Surrogate-model predictions:

Mg4Zn3Se2S5 (I-4m2), (001) surface by ML-r2SCAN => E_vac − E_VBM 6.29 eV
SrHfO3/Ba0.5Sr0.5Zr0.75Sn0.25O3 on CaZrO3(001) by an ML model of a dielectric-dependent hybrid + SOC (remark: this method failed a lab check) => conduction band offset of Ba0.5Sr0.5Zr0.75Sn0.25O3 with respect to SrHfO3 -0.37 eV
Sb5Pb3 (Pmmn) by ML-r2SCAN => modulus of rigidity (G) 15.0 GPa
ZnTi2 (I4/mmm), (001) face by ML-r2SCAN => r²SCAN ΔE_ads(H) -0.96 eV
LaAsS (I4/mmm) by ML-r2SCAN => formation enthalpy -1.87 eV/atom
amorphous Ge0.5Nb0.5O1.37N0.59 on InP by ML-r2SCAN with hybrid band edges (remark: a learned potential made the glass; this method failed a lab check) => electron injection barrier 1.22 eV
TlAgPuS3 (Cmcm) by ML-r2SCAN => bulk modulus K 34.8 GPa
Pt8Zr (I4/mmm) by ML-r2SCAN+rVV10 => predicted band gap E_g 0.00 eV
In3Ge10As3 (P2_1) by ML-r2SCAN => predicted band gap E_g 0.21 eV
cubic InAs (110)/rhombohedral BaTiO3 (11-20) junction by ML-r2SCAN+rVV10 with HSE06 band edges => valence band offset of InAs with respect to BaTiO3 2.97 eV
scandium oxide (C2/m), N substitutional on O (N_O) by ML-HSE06 (remark: further charges may be stable) => (0/−) acceptor level above the valence band 1.75 eV
tetragonal Pd4Se (100)/cubic InAs (110) by ML-r2SCAN+rVV10 with HSE06 band edges (remark: this method failed a lab check) => E_c − E_F at the interface -0.27 eV